Sc4YS3 [R-3m]; ML-r2SCAN; Young's modulus of elasticity 115 GPa
orthorhombic Rb₅Ca intermetallic [Cmmm]; ML-r2SCAN; Young's modulus of elasticity 10 GPa
trigonal Ca₅Y₄Zn₈Rh₄ intermetallic [P3̄1m]; ML-r2SCAN; Young's modulus of elasticity 62 GPa
triclinic cesium potassium osmium oxide Cs₃KOs₂O₆ [P1̄]; ML-r2SCAN; Young's modulus of elasticity 28 GPa
triclinic titanium oxide Ti₅O₆ [P1]; ML-r²SCAN+U+rVV10; Young's modulus of elasticity 255 GPa
tetragonal DySc₂Ru₂Ti intermetallic [P4/mmm]; ML-r2SCAN; Young's modulus of elasticity 111 GPa
monoclinic yttrium palladium germanide Y₃Pd₂Ge₄ [C2/m]; ML-r2SCAN; Young's modulus of elasticity 123 GPa
monoclinic Al₅Cu₂ intermetallic [C2/c]; ML-r2SCAN; Young's modulus of elasticity 124 GPa
tetragonal Hf₇Fe₆Te₆As₈ [I4/mmm]; ML-r2SCAN; Young's modulus of elasticity 71 GPa
CrNi7Ge3B2 [Immm]; ML-r2SCAN; Young's modulus of elasticity 199 GPa
rhombohedral Nb₂AgAu₄Al intermetallic [R3̄m]; ML-r2SCAN; Young's modulus of elasticity 75 GPa
cubic magnesium indium nitride Mg₃InN [Pm3̄m]; ML-r²SCAN+rVV10; Young's modulus of elasticity 128 GPa